Approximate values: calculated results with some random noise added.

In the approximate HSE06+SOC description of the In0.5625Al0.4375As0.3125P0.6875/In0.875Al0.125As heterojunction, strained to InP (001), the valence band lineup (In0.5625Al0.4375As0.3125P0.6875 measured from In0.875Al0.125As) is -0.45 eV.
Method: approximate HSE06; property: partition energy in In0.25Ga0.75As relative to GaAs; structure: B substituting for Ga or In at the In0.25Ga0.75As/GaAs(001) interface (1.56×10¹⁴ cm⁻²); value: about -0.11 eV.
With exchange and correlation described by approximate HSE06, the metastable charge-state transition level (-1/-2) under the CBM for an oxygen-for-nitrogen substitution paired with an aluminum-for-silicon substitution (ON–AlSi) in beta-silicon nitride (remark: the host may rearrange around Al_Si–O_N(-2)) is 2.3 eV.
The approximate r²SCAN upper limit of the migration energy for three-dimensional diffusion for zirconium hopping between interstitial positions in α-quartz germania (charge state +4) is 1.63 eV.
Method: approximate r²SCAN+rVV10; property: unrelaxed work of adhesion; structure: the Au(100)/single-layer MoSi2N4 contact; value: about 0.3 J m⁻².
Approximate r²SCAN puts the relative energy of the most stable configuration found at 3.23 Å separation (q = +1, closest pair set to zero) for a magnesium-for-gallium substitution paired with a fluorine-for-nitrogen substitution (MgGa–FN) in wurtzite gallium(III) nitride (P63mc, no. 186) at about 0.70 eV.
The valence band lineup (CaCrO4 measured from PtAs2) for tetragonal CaCrO4(101) grown on cubic PtAs2(110), according to approximate r²SCAN+rVV10 with HSE06 band edges, is -3.5 eV.
Approximate r²SCAN predicts the unrelaxed W_sep for a-Al2O3 with a crystalline WZrC2 overlayer, with 4.5 O/nm² at the interface (remark: a learned potential made the glass) to be 2.35 J m⁻².
Within the approximate PBE0 approximation, the charge-state transition level (0/-1) referenced to the VBM for a missing indium atom paired with a magnesium-for-indium substitution (VIn–MgIn) in c-indium(III) oxide takes the value 1.7 eV.
In the approximate PBE0 description of a hafnium-for-silicon substitution paired with a carbon-for-nitrogen substitution (HfSi–CN) in β-silicon nitride, the pair binding energy (C_N[-1] + Hf_Si[0] ⇌ (C_N-Hf_Si)[-1], positive = bound) is about -0.1 eV.
